Machine-learning estimates, not calculations

## NiSi, Ni-site Sb with an adjacent Ni vacancy, orthorhombic
surrogate r2SCAN results
migration barrier: 2.42 eV